According to ML-r2SCAN+rVV10, K2RbPaSe4 (space group P2/m, #10) has a highest phonon frequency ω_max of 224 cm^-1.
At the ML-r2SCAN+rVV10 level, Sc(PH3)B3 (space group P-1) shows a highest phonon frequency ω_max of 2641 cm^-1.
According to ML-r2SCAN+rVV10, SrTeF (space group C2/m, #12) has a highest phonon frequency ω_max of 334 cm^-1.
At the ML-r2SCAN+U+rVV10 level, CsCoF3 (space group P63/mmc) shows a highest phonon frequency ω_max of 478 cm^-1.
At the ML-r2SCAN+rVV10 level, BiSbTe2Se (space group R3m, #160) shows a highest phonon frequency ω_max of 178 cm^-1.
According to ML-r2SCAN meta-GGA, BaCaAlCdAsO5 (space group P1, #1) has a highest phonon frequency ω_max of 834 cm^-1.
According to ML-r2SCAN meta-GGA, CaY4Ge3O13 (space group P63, #173) has a highest phonon frequency ω_max of 855 cm^-1.
According to ML-r2SCAN meta-GGA, La6FeSn2S14 (space group P3) has a highest phonon frequency ω_max of 388 cm^-1.
According to ML-r2SCAN+U, Li3Fe4Ge2O12 (space group C2/m, #12) has a highest phonon frequency ω_max of 716 cm^-1.
According to ML-r2SCAN meta-GGA, ScGaSeO6 (space group P-1, #2) has a highest phonon frequency ω_max of 816 cm^-1.
According to ML-r2SCAN meta-GGA, MgZn2 (space group Fd-3m) has a highest phonon frequency ω_max of 269 cm^-1.
According to ML-r2SCAN meta-GGA, Cs3Sc3SnS8 (space group R-3m, #166) has a highest phonon frequency ω_max of 352 cm^-1.
According to ML-r2SCAN+U, Ca5Ga3Fe2O15 (space group C2/m, #12) has a highest phonon frequency ω_max of 741 cm^-1.
At the ML-r2SCAN meta-GGA level, Cs2SrP2O6 (space group R-3m, #166) shows a highest phonon frequency ω_max of 1102 cm^-1.
According to ML-r2SCAN meta-GGA, Sr5P2 (space group R-3m) has a highest phonon frequency ω_max of 236 cm^-1.
According to ML-r2SCAN meta-GGA, CaIr2O4 (space group Pnma) has a highest phonon frequency ω_max of 684 cm^-1.
At the ML-r2SCAN+rVV10 level, magnesium gallium selenide (MgGa2Se4) (space group I-42m, #121) shows a highest phonon frequency ω_max of 335 cm^-1.
According to ML-r2SCAN+U, Na2UO2(AlO3) (space group C2/c, #15) has a highest phonon frequency ω_max of 924 cm^-1.
At the ML-r2SCAN+rVV10 level, TiZr2Se6 (space group P-3m1, #164) shows a highest phonon frequency ω_max of 295 cm^-1.
According to ML-r2SCAN+rVV10, LiGaBr3 (space group P21/m, #11) has a highest phonon frequency ω_max of 324 cm^-1.
At the ML-r2SCAN+rVV10 level, CsBaCO3 (space group C2/m, #12) shows a highest phonon frequency ω_max of 1506 cm^-1.
At the ML-r2SCAN meta-GGA level, SBa4Si3O13 (space group P-3, #147) shows a highest phonon frequency ω_max of 1144 cm^-1.
According to ML-r2SCAN meta-GGA, Ba2YN3 (space group P-1, #2) has a highest phonon frequency ω_max of 1029 cm^-1.
According to ML-r2SCAN+U, Ho2Mn2O7 (space group Fd-3m) has a highest phonon frequency ω_max of 742 cm^-1.
According to ML-r2SCAN meta-GGA, Ba2TiSn11O26 (space group Cm, #8) has a highest phonon frequency ω_max of 766 cm^-1.
At the ML-r2SCAN+U level, Cu3CoRh2O6 (space group P-3m1, #164) shows a highest phonon frequency ω_max of 743 cm^-1.
At the ML-r2SCAN+U level, Li2NiW2O8 (space group P-1) shows a highest phonon frequency ω_max of 948 cm^-1.
According to ML-r2SCAN meta-GGA, K2CdAu4S4 (space group Ibam, #72) has a highest phonon frequency ω_max of 362 cm^-1.
At the ML-r2SCAN meta-GGA level, RbBaI3 (space group P3, #143) shows a highest phonon frequency ω_max of 133 cm^-1.
According to ML-r2SCAN meta-GGA, Ca3ZrSn2O9 (space group P42/mnm, #136) has a highest phonon frequency ω_max of 792 cm^-1.
According to ML-r2SCAN meta-GGA, Na2TiO3(TeO3) (space group R3, #146) has a highest phonon frequency ω_max of 812 cm^-1.
At the ML-r2SCAN meta-GGA level, Na2MgSi (space group P63/mmc, #194) shows a highest phonon frequency ω_max of 327 cm^-1.